# Output of a DFT surrogate for real and hypothetical materials

* GeSb2Te4 (R3m, rhombohedral): ML-r²SCAN (remark: without LO-TO splitting) highest-frequency Γ mode without LO–TO splitting 182 cm⁻¹
* Ca3RuO5 (P4/mbm): ML-r2SCAN+U (remark: without LO-TO splitting) highest-frequency Γ mode without LO–TO splitting 714 cm⁻¹
* VSr2O4Cl (Pbcm, orthorhombic): ML-r²SCAN (remark: without LO-TO splitting) highest-frequency Γ mode without LO–TO splitting 907 cm⁻¹
* NiBr2O6 (P3, trigonal): ML-r2SCAN+U (remark: without LO-TO splitting) highest-frequency Γ mode without LO–TO splitting 850 cm⁻¹
* AgBTeS (Cc, monoclinic): ML-r2SCAN+rVV10 (remark: without LO-TO splitting) highest-frequency Γ mode without LO–TO splitting 683 cm⁻¹
* C9H14F5PSe (P-1, triclinic): ML-r2SCAN+rVV10 (remark: without LO-TO splitting) highest-frequency Γ mode without LO–TO splitting 3101 cm⁻¹
* Li3Cu4F12 (lithium copper fluoride) (Im-3, cubic): ML-r²SCAN (remark: without LO-TO splitting) highest-frequency Γ mode without LO–TO splitting 522 cm⁻¹
* Mg3Te2S (P-3m1): ML-r2SCAN+rVV10 (remark: without LO-TO splitting) highest-frequency Γ mode without LO–TO splitting 308 cm⁻¹
* NaTeF5 (Pbcm, orthorhombic): ML-r²SCAN (remark: without LO-TO splitting) highest-frequency Γ mode without LO–TO splitting 618 cm⁻¹
* ZnCdIn2Ag2S6 (P-1): ML-r2SCAN+rVV10 (remark: without LO-TO splitting) highest-frequency Γ mode without LO–TO splitting 344 cm⁻¹
* Rb2SnO2 (rubidium tin oxide) (P212121, orthorhombic): ML-r²SCAN (remark: without LO-TO splitting) highest-frequency Γ mode without LO–TO splitting 605 cm⁻¹
* Sr3Fe2Si3O12 (Ia-3d): ML-r2SCAN+U (remark: without LO-TO splitting) highest-frequency Γ mode without LO–TO splitting 954 cm⁻¹
* Hf3ZrMn4Si4 (hafnium zirconium manganese silicide) (C2/m, monoclinic): ML-r²SCAN (remark: without LO-TO splitting) highest-frequency Γ mode without LO–TO splitting 402 cm⁻¹
* C16H18O2 (C2/c, monoclinic): ML-r2SCANh (remark: without LO-TO splitting) highest-frequency Γ mode without LO–TO splitting 3215 cm⁻¹
* Sr2Ge3O8 (C2/m, monoclinic): ML-r²SCAN (remark: without LO-TO splitting) highest-frequency Γ mode without LO–TO splitting 725 cm⁻¹
* C3H8N4O2S (P21/c, monoclinic): ML-PBE0 (remark: without LO-TO splitting) highest-frequency Γ mode without LO–TO splitting 3492 cm⁻¹
* Mn2MgI4 (I-42m): ML-r2SCAN+rVV10 (remark: without LO-TO splitting) highest-frequency Γ mode without LO–TO splitting 260 cm⁻¹
* BaHCl (P4/nmm): ML-r²SCAN (remark: without LO-TO splitting) highest-frequency Γ mode without LO–TO splitting 884 cm⁻¹
* HgCuPS4 (Pna21, orthorhombic): ML-r²SCAN (remark: without LO-TO splitting) highest-frequency Γ mode without LO–TO splitting 537 cm⁻¹
* ZnBe2Te3 (zinc beryllium telluride) (Cmc21, orthorhombic): ML-r2SCAN+rVV10 (remark: without LO-TO splitting) highest-frequency Γ mode without LO–TO splitting 489 cm⁻¹
* SnInSbS (R3m, rhombohedral): ML-r2SCAN+rVV10 (remark: without LO-TO splitting) highest-frequency Γ mode without LO–TO splitting 241 cm⁻¹
* C2H10N2O12S4Zn3 (C2/c, monoclinic): ML-r2SCAN+rVV10 (remark: without LO-TO splitting) highest-frequency Γ mode without LO–TO splitting 3462 cm⁻¹
* LaLiO2 (R-3m): ML-r2SCANh (remark: without LO-TO splitting) highest-frequency Γ mode without LO–TO splitting 579 cm⁻¹
* KHf3N7 (Immm): ML-r²SCAN (remark: without LO-TO splitting) highest-frequency Γ mode without LO–TO splitting 1663 cm⁻¹
* FeAlP2O8 (C2, monoclinic): ML-r2SCAN+U (remark: without LO-TO splitting) highest-frequency Γ mode without LO–TO splitting 1204 cm⁻¹
* K2RbRu3Br6F12 (R-3): ML-r²SCAN (remark: without LO-TO splitting) highest-frequency Γ mode without LO–TO splitting 566 cm⁻¹
* KSrIrWO6 (F-43m): ML-r2SCAN+U (remark: without LO-TO splitting) highest-frequency Γ mode without LO–TO splitting 863 cm⁻¹
* Sr8Tl3InCo4Te20 (P1): ML-r2SCAN+U (remark: without LO-TO splitting) highest-frequency Γ mode without LO–TO splitting 222 cm⁻¹
* C12H13NO4S (P-1, triclinic): ML-r2SCAN+rVV10 (remark: without LO-TO splitting) highest-frequency Γ mode without LO–TO splitting 3226 cm⁻¹
* CuFeInO4 (copper iron indium oxide) (P21/m, monoclinic): ML-r2SCAN+U (remark: without LO-TO splitting) highest-frequency Γ mode without LO–TO splitting 667 cm⁻¹
* Na2SbO3F (C2/c): ML-r²SCAN (remark: without LO-TO splitting) highest-frequency Γ mode without LO–TO splitting 748 cm⁻¹
* CaSiN2 (I-42d): ML-r²SCAN (remark: without LO-TO splitting) highest-frequency Γ mode without LO–TO splitting 955 cm⁻¹